According to ML-r2SCAN, Ge35.8O49.4N14.8 glass (remark: a learned potential made the glass) has a predicted band gap (tail states included) of 2.65 eV.
At the ML-r2SCAN level, Si20.4Mg9.5Ti6.6O63.5 glass (remark: a learned potential made the glass) shows a predicted band gap (tail states included) of 3.16 eV.
At the ML-r2SCAN level, amorphous Se84La16 oxide (remark: a learned potential made the glass) shows a predicted band gap (tail states included) of 3.16 eV.
According to ML-HSE06, amorphous Sb69La17Mg14 oxynitride with 22% N (remark: a learned potential made the glass) has a predicted band gap (tail states included) of 3.07 eV.
According to ML-r²SCAN+D3, GeAsTe glass (atomic ratio Ge:As:Te = 11:12:77) (remark: a learned potential made the glass) has a predicted energy gap excluding band tails of 0.94 eV.
According to ML-r2SCAN, amorphous Si78Y16La6 oxynitride with 28% N (remark: a learned potential made the glass) has a predicted band gap (tail states included) of 3.57 eV.
At the ML-r2SCAN level, amorphous Ge58Mg42 oxide (remark: a learned potential made the glass) shows a predicted band gap (tail states included) of 3.50 eV.
At the ML-r2SCAN level, amorphous La45Al43Si12 oxide (remark: a learned potential made the glass) shows a predicted band gap (tail states included) of 4.21 eV.
According to ML-r²SCAN+D3, amorphous Ge17Se50Ga33 (remark: a learned potential made the glass) has a predicted energy gap excluding band tails of 1.88 eV.
According to ML-r2SCAN, Al12.8Ta11.1Si9.7O66.4 glass (remark: a learned potential made the glass) has a predicted band gap (tail states included) of 3.76 eV.
According to ML-r2SCAN, amorphous As74La22Ta4 oxide (remark: a learned potential made the glass) has a predicted band gap (tail states included) of 3.51 eV.
According to ML-r2SCAN, Si34Mg1.8O53.3N10.9 glass (remark: a learned potential made the glass) has a predicted band gap (tail states included) of 3.99 eV.
According to ML-r²SCAN+D3, SbTeSe glass (atomic ratio Sb:Te:Se = 19:74:7) (remark: a learned potential made the glass) has a predicted energy gap excluding band tails of 0.85 eV.
At the ML-HSE06 level, amorphous As16Sb5Te79 (remark: a learned potential made the glass) shows a predicted energy gap excluding band tails of 1.15 eV.
According to ML-HSE06, Y30Si10O49.8N10.2 glass (remark: a learned potential made the glass) has a predicted band gap (tail states included) of 4.18 eV.
According to ML-r2SCAN, Sr18.1Si14.8Y8.2O55.8N2.9 glass (remark: a learned potential made the glass) has a predicted band gap (tail states included) of 3.67 eV.
At the ML-r2SCAN level, Si28.1Sr7.9O64 glass (remark: a learned potential made the glass) shows a predicted band gap (tail states included) of 4.33 eV.
According to ML-r2SCAN, amorphous Al73Si27 oxynitride with 14% N (remark: a learned potential made the glass) has a predicted band gap (tail states included) of 3.58 eV.
At the ML-HSE06 level, La25.3Mg18.3O56.3 glass (remark: a learned potential made the glass) shows a predicted band gap (tail states included) of 4.61 eV.
At the ML-r²SCAN+D3 level, SiSbTeSeS glass (atomic ratio Si:Sb:Te:Se:S = 14:12:17:10:47) (remark: a learned potential made the glass) shows a predicted energy gap excluding band tails of 1.58 eV.
According to ML-HSE06, Si22.4Al15.2O51.8N10.6 glass (remark: a learned potential made the glass) has a predicted band gap (tail states included) of 4.80 eV.
At the ML-r2SCAN level, Si25.9Sr6.5Ta3.6O57.6N6.4 glass (remark: a learned potential made the glass) shows a predicted band gap (tail states included) of 3.41 eV.
At the ML-HSE06 level, Si20Sr11.9Y6.5O61.6 glass (remark: a learned potential made the glass) shows a predicted band gap (tail states included) of 5.49 eV.
According to ML-HSE06, amorphous Sb18Ge4Te40Se38 (remark: a learned potential made the glass) has a predicted energy gap excluding band tails of 1.38 eV.